Machine-learning estimates, not calculations

compound  method  work of separation [J/m²]
monoclinic InTaO₄(110)/cubic K₂S(110) interface  ML-predicted r²SCAN+rVV10  1.29